A fitted model's guesses for real and hypothetical materials (not calculations)

ML-r2SCAN+rVV10 with HSE06 band edges gives S on Sr's site in SrHgSiS4 (Pnn2) (in the growth that favours it most) (remark: further charges may be stable) a formation energy with the Fermi level at midgap of 1.34 eV.
an ML model of the study of a defect (r2SCAN, against HSE06's band edges) gives Fe_Si in S2 Si1 (I4̄2d) (remark: further charges may be stable) a defect formation energy for a midgap Fermi level, minimized over the allowed atomic chemical potentials of 0.71 eV.
an ML model of the study of a defect (r2SCAN, against HSE06's band edges, with one trapped carrier's self-interaction removed) gives La_Sr in As2 O6 Sr1 (C2/c) (remark: further charges may be stable) a defect formation energy for a midgap Fermi level, minimized over the allowed atomic chemical potentials of 0.02 eV.
ML-r2SCAN with HSE06 band edges gives Co_Sb in half-Heusler ZrRhSb (in the growth that favours it most) (remark: further charges may be stable) a formation energy with the Fermi level at midgap of 2.49 eV.
ML-r2SCAN+rVV10 with HSE06 band edges predicts that interstitial Sn in Sn2GeS6 (P-31m) (in the growth that favours it most) (remark: further charges may be stable) has a formation energy with the Fermi level at midgap of -0.04 eV.
ML-r2SCAN with HSE06 band edges predicts that Sbᵢ in Au3 Sb4 Sm2 Y1 (I4̄2d) (in the growth that favours it most) (remark: further charges may be stable) has a formation energy with the Fermi level at midgap of 2.75 eV.
an ML model of the study of a defect (r2SCAN, against HSE06's band edges, with one trapped carrier's self-interaction removed) gives Sn_Ba in Ba1 Ni2 O3 (P3̄m1) (remark: further charges may be stable) a defect formation energy for a midgap Fermi level, minimized over the allowed atomic chemical potentials of 1.50 eV.
ML-r2SCAN+rVV10 with HSE06 band edges predicts that Zn on Mg's site in MgSe (P63mc) (in the growth that favours it most) (remark: further charges may be stable) has a formation energy with the Fermi level at midgap of 0.12 eV.